Machine-learning estimates, not calculations

According to ML-predicted r2SCAN+rVV10, P-3m1 Ni2In3(0001) on P-3m1 MgCl2(0001) (remark: this method failed a lab check: work of separation) has a work of separation per unit area of 0.22 J m-2.
According to ML-predicted r2SCAN+rVV10, a film of cubic NiAl (111) on cubic GaP (111)A (remark: this method failed a lab check: work of separation) has a work of separation per unit area of 3.11 J m-2.
According to ML-predicted r2SCAN+rVV10, a film of tetragonal Pr2O2Te (103) on rhombohedral KErTe2 (10-11) has a work of separation per unit area of 0.69 J m-2.
According to ML-predicted r2SCAN+rVV10, a film of monoclinic ScAl3N4 (010) [wurtzite (11-20)] on orthorhombic Rh2O3 (100) has a work of separation per unit area of 3.6 J m-2.
According to ML-predicted r2SCAN+rVV10, a film of tetragonal TiAl (101) on rhombohedral AgScO2 (01-12) (remark: this method failed a lab check: work of separation) has a work of separation per unit area of 2.56 J m-2.
According to ML-predicted r2SCAN+rVV10, a film of cubic YPt3 (100) on tetragonal CoPt (101) has a work of separation per unit area of 3.43 J m-2.
According to ML-predicted r2SCAN+rVV10, P63/mmc Ru(10-10) on P213 CoSi(100) has a work of separation per unit area of 4.61 J m-2.
According to ML-predicted r2SCAN+rVV10, the MoC (10−11)/Al (111) interface (remark: this method has passed no lab check, and failed one on pairs that react) has an interface separation energy of 3.36 J m-2.
According to ML-predicted r2SCAN+rVV10, Mg(0001) on In2O3(01−12) (corundum structure) (remark: this method failed a lab check: a work of adhesion's change between two substrates) has an interface separation energy of 2.47 J m-2.
According to ML-predicted r2SCAN+rVV10, a film of rhombohedral ZnTiO3 (0001) on orthorhombic TlAgTe (001) has a work of separation per unit area of 0.88 J m-2.
According to ML-predicted r2SCAN+rVV10, a film of cubic NiAl (110) on rhombohedral RbLaO2 (10-14) (remark: this method failed a lab check: work of separation) has a work of separation per unit area of 1.03 J m-2.
According to ML-predicted r2SCAN+rVV10, a film of orthorhombic CrB (010) on cubic Mo (100) has a work of separation per unit area of 5.51 J m-2.
At the ML-predicted r2SCAN+rVV10 level, P6/mmm FeSn(20-21) on I41/amd SrCu2O2(100) (remark: this method failed a lab check: work of separation) shows a work of separation per unit area of 1.25 J m-2.
At the ML-predicted r2SCAN+rVV10 level, P63/mmc Ho(0001) on C2/m TaTe2(20-1) shows a work of separation per unit area of 1.98 J m-2.
According to ML-predicted r2SCAN+rVV10, the CaCO3 (10−14)/Ca (001) interface (remark: this method failed a lab check: a work of adhesion's change between two substrates) has an interface separation energy of 0.85 J m-2.
At the ML-predicted r2SCAN+rVV10 level, the Co-terminated CoSi (111)/V (110) interface (remark: this method has passed no lab check, and failed one on pairs that react) shows an interface separation energy of 4.68 J m-2.
At the ML-predicted r2SCAN+rVV10 level, the CaZrO3 (001)/Ca (111) interface (remark: this method failed a lab check: a work of adhesion's change between two substrates) shows an interface separation energy of 1.14 J m-2.
According to ML-predicted r2SCAN+rVV10, a film of tetragonal BaNb7O9 (001) on cubic TiRe (100) has a work of separation per unit area of 2.06 J m-2.
According to ML-predicted r2SCAN+rVV10, a film of tetragonal Mo3B2 (110) on hexagonal TiB2 (10-11) has a work of separation per unit area of 5.9 J m-2.
According to ML-predicted r2SCAN+rVV10, F-43m AlP(110) on Fm-3m SrS(100) has a work of separation per unit area of 0.45 J m-2.
At the ML-predicted r2SCAN+rVV10 level, a film of cubic Ni (100) on triclinic CaGe2O5 (100) (remark: this method failed a lab check: work of separation) shows a work of separation per unit area of 1.72 J m-2.
At the ML-predicted r2SCAN+rVV10 level, a film of cubic Nb (110) on tetragonal Nb5Te4 (110) shows a work of separation per unit area of 2.23 J m-2.
At the ML-predicted r2SCAN+rVV10 level, P63/mmc MoTe2(0001) on Imm2 SrSi6N8(110) shows a work of separation per unit area of 0.35 J m-2.
According to ML-predicted r2SCAN+rVV10, a film of SiC (110) [F-43m] on tetragonal InGaSb2 (112) [zincblende (110)] has a work of separation per unit area of 1.47 J m-2.